Estimated by a model fitted to DFT

With ML-HSE06, we obtain for a vacancy of Ga next to interstitial N in monoclinic Ga2O3 a fixed-charge binding energy for v_Ga(+1) + N_i(+1) → v_Ga–N_i(+2) of 3.47 eV.
With ML-HSE06, we obtain for B on Si's site next to a vacancy of Si in α-quartz SiO2 a binding energy of the complex formed via B_Si(-1) + v_Si(-1) → B_Si–v_Si(-2) of 0.37 eV.
With surrogate HSE06, we obtain for substitutional indium on the gallium sublattice paired with a copper interstitial in wurtzite GaN (space group P63mc) a fixed-charge binding energy (q = +1) of 0.1 eV.
With ML-estimated HSE06, we obtain for substitutional Li on the Hf site and the Ca-on-Hf substitution side by side in monoclinic HfO2 an energy gain upon Ca_Hf(0) + Li_Hf(-1) → Ca_Hf–Li_Hf(-1) of 1.34 eV.